Machine-learning estimates, not calculations

Mn_Hf–K_i in monoclinic HfO2 was studied in ML-estimated HSE06, where its E_bind (positive means attraction) for neutral defects equals 4.51 eV.
Within ML-estimated HSE06, C_i–Cu_i in 4H-SiC (P6_3mc, #186) is found to have an E_bind (positive means attraction) for (C_i–Cu_i)′ from C_i′ + Cu_i^{×} of 2.56 eV.